Estimated by a model fitted to DFT

With ML-predicted HSE06, we obtain for Na at a Hf site paired with an extra, interstitial Fe atom in baddeleyite-type HfO2 a binding energy of the complex formed via Na_Hf(0) + Fe_i(+3) → Na_Hf–Fe_i(+3) of 1.78 eV.